compound  space group  case  theory  remark  result
Na3Ba4C32  P2/m  -  ML-DFT (r2SCAN)  -  shear modulus 66 GPa
AlN  Fm-3m  C on N's site  ML-hybrid DFT (HSE06)  further charges may be stable  transition level above valence band (0/-1) 0.81 eV
H17C18N2O3  P-1  -  ML-r2SCAN+rVV10  -  shear modulus 5.9 GPa
Ir2PdZn9 (110)  No. 123  -  ML-DFT (r2SCAN)  -  work function 4.40 eV
ordered Sc0.75Ga0.25N  No. 8  -  ML-DFT (r2SCAN)  without LO-TO splitting  highest zone-center phonon frequency 675 cm-1
Cd6SbBrO12  R-3  -  ML-hybrid DFT (HSE06)  -  predicted band gap 1.89 eV
TiSnO4  No. 109  aluminum substitutional on titanium  ML-DD-RSH-CAM  further charges may be stable  transition level above valence band (0/-1) 1.22 eV
Mg5CdO6  No. 12  iron substitutional on magnesium  ML-hybrid DFT (HSE06)  further charges may be stable  transition level above valence band (+1/0) 2.64 eV
amorphous Zr-W-O (cation ratio Zr:W = 77:23)  -  -  ML-r2SCAN+rVV10  a learned potential made the glass  density 5.79 g/cm³
Nb6Ru5Ir  No. 8  -  ML-DFT (r2SCAN)  -  plasma frequency 3.52 eV
NbAs(001) on top of V2MoO8(010)  -  -  ML-r2SCAN+rVV10 with HSE06 band edges  this method failed a lab check  electron barrier -0.21 eV
CeWO4  No. 5  -  ML-r2SCAN+U  -  mean electron effective mass 3.8 m_e
amorphous Ge29As21Se50  -  -  ML-r2SCAN with HSE06's shift  a learned potential made the glass; this method failed a lab check  predicted Tauc gap 1.26 eV
amorphous zirconium tungsten aluminum oxide (Zr0.56W0.36Al0.08O2.32)  -  -  ML-r2SCAN+rVV10  a learned potential made the glass  formation energy -3.01 eV/atom
Y3Au2–4H-SiC(0001) interface  -  -  ML-r2SCAN with HSE06 band edges  this method failed a lab check  electron barrier 1.18 eV
amorphous Se-Ge-Te (21 at.% Ge and 11 at.% Te, balance Se)  -  -  ML-r2SCAN+D3  a learned potential made the glass  formation energy -0.10 eV/atom
K4CdBr6  No. 3  -  ML-r2SCAN+rVV10  -  shear modulus 8.1 GPa
Zn3O(SO4)2 (zinc oxysulfate)  No. 11  lithium substitutional on zinc  ML-r2SCAN with HSE06 band edges  further charges may be stable  transition level above valence band (0/-1) 1.33 eV
TmCu4Zn (211)  No. 216  -  ML-DFT (r2SCAN)  -  surface energy 1.68 J/m2
ZnGeTeO6  No. 102  hydrogen substitutional on oxygen  ML-r2SCAN with HSE06 band edges  further charges may be stable  transition level above valence band (+1/0) 2.55 eV
Ba3SrGe2O8  No. 14  vacant oxygen site  ML-hybrid DFT (HSE06)  further charges may be stable  transition level above valence band (+1/0) 2.54 eV
amorphous ScTeSiON (32.6 at.% Sc, 5.6 at.% Te, 4.7 at.% Si, 31.9 at.% O and 25.1 at.% N)  -  -  ML-DFT (r2SCAN)  a learned potential made the glass  static dielectric constant 22.0
CdAg4As3  P4/mmm  (111) surface  ML-DFT (r2SCAN)  -  work function 4.64 eV
SrTiO3(100) with a SiC2N4(110) overlayer  -  -  ML-r2SCAN+rVV10  this method failed a lab check  work of separation 0.63 J/m²